Properties predicted by machine learning for real and hypothetical materials (not first-principles results)

At the ML-r²SCAN with HSE06's shift level, amorphous HfSiOxNy (Hf:Si = 85:15, O:N = 70:30) (remark: a learned potential made the glass; this method failed a lab check) shows an estimated E_Tauc of 3.83 eV.